Estimated by a model fitted to DFT

Within ML-predicted r2SCAN+rVV10, a Pm$\bar{3}$m TbHg (100)/Fm$\bar{3}$m NaF (100) stack (remark: this method failed a lab check: work of separation) is found to have a separation work of 0.49 J/m².
a C2/m NbTe$_{2}$ (10$\bar{1}$)/P6$_{3}$/mmc SrIn$_{2}$P$_{2}$ (0001) stack was studied in ML-predicted r2SCAN+rVV10 (remark: this method failed a lab check: work of separation), where its separation work equals 0.8 J/m².
Within ML-predicted r2SCAN+rVV10, Pnma K2SO4(100) on Fm-3m BaF2(111) is found to have a separation work of 0.27 J/m².
Within ML-predicted r2SCAN+rVV10, a Fm$\bar{3}$m LaMg$_{3}$ (110)/Pm$\bar{3}$n Nb$_{3}$Au (110) stack is found to have a separation work of 3.16 J/m².
Within ML-predicted r2SCAN+rVV10, I4/mcm CuAl2(110) on I4/m Nb5Se4(110) is found to have a separation work of 1.31 J/m².
a Pm$\bar{3}$m LiTl (100)/Pm$\bar{3}$m TmAu (100) stack was studied in ML-predicted r2SCAN+rVV10, where its separation work equals 2.25 J/m².
a Fm$\bar{3}$m Co$_{2}$MnGe (100)/P6$_{3}$/mmc Co (0001) stack was studied in ML-predicted r2SCAN+rVV10, where its separation work equals 4.7 J/m².
Cmc21 BaMgF4(010) on F-43m CdTe(110) was studied in ML-predicted r2SCAN+rVV10, where its separation work equals 0.21 J/m².
CuPd (110) bonded to Mg-ended KMgF$_{3}$ (001) was studied in ML-predicted r2SCAN+rVV10 (remark: this method failed a lab check: a work of adhesion's change between two substrates), where its ideal work of separation (W$_{sep}$) equals 0.6 J/m².
Within ML-predicted r2SCAN+rVV10, a Pna2$_{1}$ MgGeN$_{2}$ (010)/R$\bar{3}$c InF$_{3}$ (01$\bar{1}$2) stack is found to have a separation work of 2.13 J/m².
a F$\bar{4}$3m InAs (100)/F$\bar{4}$3m SiC (100) stack was studied in ML-predicted r2SCAN+rVV10, where its separation work equals 3.38 J/m².
Within ML-predicted r2SCAN+rVV10, a Fm$\bar{3}$m Th (110)/Fm$\bar{3}$m Ir (111) stack is found to have a separation work of 4.71 J/m².
Pm-3m TbHg(100) on R-3m NaInSe2(11-20) was studied in ML-predicted r2SCAN+rVV10 (remark: this method failed a lab check: work of separation), where its separation work equals 2.24 J/m².
Within ML-predicted r2SCAN+rVV10, a Pm$\bar{3}$m LaZn (110)/Pna2$_{1}$ MgSiN$_{2}$ (010) stack (remark: this method failed a lab check: work of separation) is found to have a separation work of 1.68 J/m².
Sn(100) on SiC(110) (zinc blende structure) was studied in ML-predicted r2SCAN+rVV10 (remark: this method failed its lab check), where its ideal work of separation (W$_{sep}$) equals 1.83 J/m².
Li (110) bonded to Si$_{2}$N$_{2}$O (010) was studied in ML-predicted r2SCAN+rVV10 (remark: this method failed its lab check), where its ideal work of separation (W$_{sep}$) equals 2.52 J/m².